# Machine-learning estimates (not calculations)

Ba₂EuGdIrO₇ (No. 166) was studied in ML-HSE, where its predicted energy band gap equals 0.81 eV.
Within ML-r²SCAN, Zr₂SiO₆ (No. 5) (temperature: 300 K) is found to have a monoisotopic lattice thermal conductivity of 3.4 W/m·K.
Within ML-r²SCAN, K₄P₆O₁₂(TeO₆)(TeO₃)₂ (No. 167) is found to have a hole eff. mass of 6.0 mₑ.
Within ML-r²SCAN+rVV10, C₁₂H₁₈N₂O₂ (No. 4) is found to have a formation energy from the elements of -0.21 eV per atom.
Within ML-RPBE, the (001) surface of As3O7 (P42/mnm) is found to have an energy of hydrogen adsorption with the revised Perdew–Burke–Ernzerhof (RPBE) functional of -0.49 eV.
C₁₄H₂₁NO (No. 82) was studied in ML-r²SCAN (remark: without LO-TO splitting), where its highest Γ-point phonon frequency equals 3189 cm⁻¹.
UNi₂Al₃ (No. 191) was studied in ML-r²SCAN, where its formation energy from the elements equals -0.52 eV per atom.
Within ML-r²SCAN, Ir₃Cd on top of a-Al₂O₃, interfacial oxygen 4.5 nm⁻² (remark: a learned potential made the glass) is found to have a work per unit area to separate the interface without relaxation of 2.12 J/m^2.